compound  space group  system  method  remark  result
amorphous HfO2 with a largely disordered Ta3Be overlayer, interfacial oxygen 7 nm⁻²  -  -  ML-r2SCAN meta-GGA  a learned potential made the glass  unrelaxed work of separation 2.88 J/m²
amorphous HfSiO4 with a crystalline MoZrC2 overlayer, interfacial oxygen 7 nm⁻²  -  -  ML-r2SCAN meta-GGA  a learned potential made the glass  unrelaxed work of separation 1.59 J/m²
NaInSe2 (10-14) (R-3m) contacted by V (110) (Im-3m)  -  -  ML-r²SCAN+rVV10 with HSE06 band edges  this method failed a lab check  electron barrier -0.20 eV
NbV4C4  C2/m, #12  (100) face  ML-RPBE  -  adsorption energy of C by RPBE 0.68 eV
RhSc4Te3  I4/mmm, #139  (100) face  ML-r2SCAN meta-GGA  -  work function 3.47 eV
ZrO2 (111) (Fm-3m) deposited on CuInSe2 (101) (I-42d)  -  -  ML-r²SCAN+rVV10 with HSE06 band edges  -  valence offset (film less substrate) -2.86 eV
CuPd(110) on TiSi-ended Ti5Si3(0001) (Mn5Si3 structure)  -  -  ML-r²SCAN+rVV10  this method failed a lab check  work of separation 3.87 J/m²
Yb3Ge5 on GaN(10-10)  -  -  ML-r²SCAN with HSE06 band edges  this method failed a lab check  electron barrier 0.97 eV